Machine-learning estimates, not calculations

When the K_i-Na_i complex in wurtzite ZnO is calculated with estimated HSE06, the binding energy for all-neutral constituents is -0.36 eV.
We ran estimated r2SCAN on S atom at an interstitial site with charge +2 in CdTe [F-43m] (zinc-blende) and found that its rate-limiting migration barrier is 0.7 eV.
We ran surrogate HSE06 on F on the Se sublattice immediately neighbouring the Br_Se substitutional defect in zinc-blende ZnSe [F-43m] (remark: shallow levels aren't counted) and found that its transition level above valence band (+2/0) is 1.86 eV.
When the Ga_Si-In_Si pair in zinc-blende SiGe [F-43m] (an ordered alloy) is calculated with ML-predicted HSE06 (remark: shallow levels aren't counted), the transition level above valence band (-1/-2) is 0.23 eV.